tetragonal Ca3YCu4 (P4/mmm); ML-r2SCAN; B_0: 47 GPa
hexagonal Ba3Ca3Sb2N2 (P63/mmc); ML-r²SCAN+rVV10; B_0: 47 GPa
orthorhombic Ti7S8 (Amm2); ML-r²SCAN+rVV10; B_0: 123 GPa
triclinic LaCoO(PO4) (P-1); ML-r²SCAN+rVV10; B_0: 101 GPa
monoclinic Ca2Cr3N6 (C2/m); ML-r2SCAN; B_0: 139 GPa
rhombohedral Ca4NiAg2Cu (R-3m); ML-r2SCAN; B_0: 42 GPa
triclinic ScCr2Fe2AgIr2 (P1); ML-r2SCAN; B_0: 150 GPa
rhombohedral NaCuF2 (R-3m); ML-r²SCAN+U; B_0: 46 GPa
K8Na8GeSe3 (I4mm); ML-r2SCAN; B_0: 9 GPa
hexagonal As2Ni3O8 (P63mc); ML-r²SCAN+U; B_0: 141 GPa
orthorhombic Ti2V3Al (Ibca); ML-r2SCAN; B_0: 116 GPa
tetragonal Mg5TeSe2S2 (I-4m2); ML-r²SCAN+rVV10; B_0: 51 GPa
hexagonal Ta5Co4Ni3Ge2Bi3 (P63/mcm); ML-r2SCAN; B_0: 137 GPa
monoclinic TlVPS5 (C2/m); ML-r2SCAN; B_0: 20 GPa
K2PbCoO4 (I-4); ML-r²SCAN+U; B_0: 57 GPa
cubic Ni16Ag6As7 (Fm-3m); ML-r2SCAN; B_0: 162 GPa